# Properties predicted by machine learning for possibly hypothetical materials

With an ML model of the study of adsorption in HSE06 (starting from r2SCAN's structures), we obtain for the (103) face of K2Pd4GeAu3 (space group P4mm) an energy of adsorption of OH from the Heyd–Scuseria–Ernzerhof (HSE06) functional of -0.23 eV.